Compound & Space group & Case & Method & Remark & Result \\
\hline
(112̄0)-oriented NaZnInSeS₂ surface & R3m, No. 160 & - & ML-r2SCAN+rVV10 & - & surface energy 0.54 J/m² \\
LiTaSeO₆ & R3, No. 146 & - & ML-DFT (PBEsol) & - & bulk elastic modulus 135 GPa \\
(110)-oriented YSi₂N surface & Cmmm, No. 65 & - & ML-r2SCAN meta-GGA & - & surface energy 1.04 J/m² \\
(110)-oriented Sc₄SiS₂ surface & P4₂/mmc, No. 131 & - & ML-r2SCAN+D4 & - & surface energy 0.96 J/m² \\
CsK3FeH6 & R-3m & - & ML-HSE06 hybrid DFT & - & estimated band-gap energy 3.21 eV \\
Sc2NiGa2 & P4/mbm & - & ML-r2SCAN meta-GGA & - & ωp 3.36 eV \\
Ba6AuN3 & P21/m & - & ML-r2SCAN+rVV10 & - & ωp 1.09 eV \\
Mn₄Te₂Pb₃O₁₄ & Pbcn, No. 60 & - & ML-r2SCAN+U+rVV10 & - & shear modulus G 50 GPa \\
Ag₂CdSiSe₄ & P1, No. 1 & - & ML-r2SCAN meta-GGA & - & heat of formation -0.44 eV atom⁻¹ \\
La4Zn2BPO12 & I-4 & - & ML-HSE06 hybrid DFT & - & electronic dielectric constant 3.74 \\
amorphous SiO₂/HfO₂ with a mixed-oxide dipole layer (50% Ca, 50% Ho, 10.9×10¹⁴ cations/cm²) & - & - & ML-r2SCAN meta-GGA & a learned potential made the glass; this method failed a lab check; the HfO2 is largely crystalline & threshold voltage shift -0.639 V \\
AlP/AlAs0.5625P0.4375 on In0.25Al0.75As(001) & - & - & ML-HSE06 + spin-orbit coupling & this method failed a lab check & conduction band offset Ec(AlAs₀.₅₆₂₅P₀.₄₃₇₅) − Ec(AlP) 0.21 eV \\
InSe & R3m & Se and In on each other's sites, charge: 0 & ML-r2SCAN meta-GGA & - & E_f (close antisite pair) 4.16 eV \\
cubic Fe(110)/tetragonal SnO₂(110) stack, coincidence cell 3 & - & - & ML-r2SCAN+rVV10 with HSE06 band edges & this method failed a lab check & ΦBn -0.26 eV \\
AlAsTe & P213 & - & ML-HSE06 hybrid DFT & - & electronic dielectric constant 14.6 \\
melt-quenched amorphous Hf₀.₆₂Ca₀.₂₅B₀.₁₃O₁.₂₃N₀.₃₁ & - & - & ML-r2SCAN meta-GGA & a learned potential made the glass & static relative permittivity 17.0 \\